Properties predicted by machine learning for materials that may not exist (not calculations).

We ran ML-DFT (r2SCAN) on SrPt₂In₅ (Immm) and found that its imaginary part of the dielectric function at 633 nm is 23. When Sr6In3Ga2Bi10Se4 (P-3m1) is calculated with ML-r²SCAN+rVV10, the imaginary part of the dielectric function at 633 nm is 10. When MgIn5Sb (P4/mmm) is calculated with ML-DFT (r2SCAN), the imaginary part of the dielectric function at 633 nm is 20. When Sc₄SnV₃ (P4/mmm) is calculated with ML-DFT (r2SCAN), the imaginary part of the dielectric function at 633 nm is 16. We ran ML-DFT (r2SCAN) on Y₈ScIn₂ (C2/m) and found that its imaginary part of the dielectric function at 633 nm is 17. When SnGe2S2 (C2/m) is calculated with ML-r²SCAN+rVV10, the imaginary part of the dielectric function at 633 nm is 11. We ran ML-DFT (r2SCAN) on CaAg₄Al₈Ge (P4mm) and found that its imaginary part of the dielectric function at 633 nm is 15. We ran ML-DFT (r2SCAN) on La₂PdPt₃Si₄ (P4̄m2) and found that its imaginary part of the dielectric function at 633 nm is 12. When SrLa₂Al₃Ag₁₇ (P4̄m2) is calculated with ML-DFT (r2SCAN), the imaginary part of the dielectric function at 633 nm is 12. When NiPd2Bi4 (C2/m) is calculated with ML-DFT (r2SCAN), the imaginary part of the dielectric function at 633 nm is 20. When CaAu₂ZnPt₂ (P3̄m1) is calculated with ML-DFT (r2SCAN), the imaginary part of the dielectric function at 633 nm is 17. When MgMoV4 (F-43m) is calculated with ML-DFT (r2SCAN), the imaginary part of the dielectric function at 633 nm is 35. When CaAgIn (P6̄m2) is calculated with ML-DFT (r2SCAN), the imaginary part of the dielectric function at 633 nm is 16. When V2Ni8Al (C2/m) is calculated with ML-DFT (r2SCAN), the imaginary part of the dielectric function at 633 nm is 39. When Sr3Ti2Ni3Ru4O18 (Pm) is calculated with ML-DFT (r2SCAN), the imaginary part of the dielectric function at 633 nm is 4. When Ti₆CoNiPb₄ (P4/mmm) is calculated with ML-DFT (r2SCAN), the imaginary part of the dielectric function at 633 nm is 21.